Properties predicted by machine learning for real and hypothetical materials

amorphous Al$_2$O$_3$-P$_2$O$_5$-Ta$_2$O$_5$ (34 mol% P$_2$O$_5$ and 30 mol% Ta$_2$O$_5$, balance Al$_2$O$_3$); ML-r2SCAN+rVV10 (remark: a learned potential made the glass); mass per unit volume 4.25 g/cm³
amorphous Cu74Y26 oxide; ML-r2SCAN+rVV10 (remark: a learned potential made the glass); mass per unit volume 5.56 g/cm³